ML estimates for materials that may not exist (not first-principles results).

We ran ML-r²SCAN+U on Mn2Fe9O13 (Fdd2) and found that its mh is 14 m_0. When Ni2CsRbBr6 (C2/c) is calculated with ML-r²SCAN+U+rVV10, the mh is 7 m_0. We ran ML-HSE06 on Sr(IO3)2·H2O (C2/c) and found that its electronic dielectric constant is 3.1. We ran ML-r²SCAN+rVV10 on the (11-20) surface of CaCs4Br6 (R-3c) and found that its ionisation energy is 5.9 eV.